Approximate values from a learned model for materials that may not exist (not calculations).

Calculations on amorphous Sb9Si6Se85 with ML-r²SCAN+D3 (remark: a learned potential made the glass) yield an estimated E_g (without band tails) of 1.5 eV.

Calculations on amorphous Ga17Sb13Te70 with ML-HSE06 (remark: a learned potential made the glass) yield an estimated E_g (without band tails) of 1.3 eV.

With ML-r²SCAN+D3, we obtain for amorphous As17In18Se65 (remark: a learned potential made the glass) an estimated E_g (without band tails) of 1.5 eV.

Calculations on Se37S33As30 glass with ML-r²SCAN+D3 (remark: a learned potential made the glass) yield an estimated E_g (without band tails) of 1.8 eV.